Estimates, from a fitted model

For each compound: ML-estimated Young modulus [GPa]; ML-estimated melting point [K]; ML-estimated bulk modulus B [GPa]; ML-estimated heat conductivity [W/(m K)]; ML-estimated formation enthalpy [eV/atom]
Lu12Fe1.07Pb3.93 | 87 1629 62 1.77 -0.45
ScZrTiTaNbC5 | 429 3044 230 20.7 -0.92
VSc | 88 1642 90 24.4 0.00
YNbC2 | 332 2918 200 22.7 -0.70
Mn6V16Ga7 | 194 1586 140 13.5 -0.27
Hf0.4Ta0.6C0.94 | 502 3961 300 37.7 -0.94
Ir0.18Ni0.82 | 251 1693 220 57 -0.01
MnAlSc2 | 115 1417 80 15.8 -0.37
P63/mmc Nb0.78Co2.22 | 274 1655 220 34.3 -0.17
ZnCuBiSe3 | 52 1025 44 0.81 -0.47
Cu6Ge5 | 123 810 110 37.3 -0.02
Tb2SnGe2 | 101 1464 73 10.8 -0.80
As2Ni2ZnZr | 137 1382 120 2.41 -0.67
Ba2GdTaO6 | 183 2614 150 2.83 -3.45
Tb5Zn5Co12Mn4Si6 | 183 1433 130 11.2 -0.46
Ta2.2Mn0.8 | 237 2235 220 19.3 -0.07
Fe0.8356Co0.1474Ni2.007Mn0.009 | 214 1640 180 94 -0.09
Ag2Se0.97S0.03 | 34.9 1105 66 0.302 -0.13
CaCuSn | 85 1236 58 31.3 -0.45
V3Ir0.6Co0.4 | 294 2037 230 21.0 -0.36
MnAgP | 104 1226 80 2.04 -0.21
TbGaFe | 116 1383 90 4.38 -0.44
Rh7C3 | 225 1569 250 18.0 0.01
Mn1.11Ge2.89N0.86 | 127 1002 90 9.3 -0.13
BiNdYbLuGe4O14 | 141 1795 130 2.60 -2.58
ScC0.8836Co0.0564 | 211 2198 150 8.0 -0.69
Hf3Si0.26Ge0.74C2 | 298 2828 190 23.9 -0.98
ordered Hf0.4Zr0.6 | 110 2004 100 20.8 -0.06
Ag2TiSeO6 | 52 938 68 1.10 -1.35
Sc1.2Yb0.8Si2O7 | 202 2157 160 5.1 -3.52
Ni3H0.35Ga6.65 | 144 898 120 50 -0.31
Zr13Si3Sn2C8 | 259 2552 160 24.1 -0.97